Calculated results with some random noise added

Formula  System  Method  Result
elemental silicon  Ge–S complex (Ge_Si–S_Si)  approximate hybrid DFT (HSE06)  E_b (Ge_Si^0 + S_Si^+1 -> (Ge_Si-S_Si)^+1, positive = bound) 0.46 eV
gallium mononitride  Sc–Si complex (Sc_Ga–Si_Ga)  approximate hybrid DFT (HSE06)  E_b (E_F at midgap, positive = bound) 0.19 eV
baddeleyite-type hafnium dioxide  F–Lu complex (F_O–Lu_Hf)  approximate hybrid DFT (HSE06)  E_b (F_O^0 + Lu_Hf^-1 -> (F_O-Lu_Hf)^-1, positive = bound) -0.07 eV
gallium monoarsenide  B–H complex (B_Ga–H_i)  approximate hybrid DFT (HSE06)  E_b (B_Ga^0 + H_i^+1 + e⁻ -> (B_Ga-H_i)^0, positive = bound) 0.99 eV